Surrogate-model predictions

crystal  space group  case  functional  result
tungstenite (tungsten(IV) sulfide)  P63/mmc, No. 194  pair made of W-site Fe and W-site Al  surrogate HSE06  Eb for Al_{W}′ + Fe_{W}^× -> (Al_{W}-Fe_{W})′ (energy cost of separating the pair) 0.05 eV
alpha-aluminum(III) oxide  R-3c, No. 167  pair made of Al-site La and Al-site Cu  surrogate HSE06  Eb for Cu_{Al}′′ + La_{Al}^× -> (Cu_{Al}-La_{Al})′′ (energy cost of separating the pair) 0.35 eV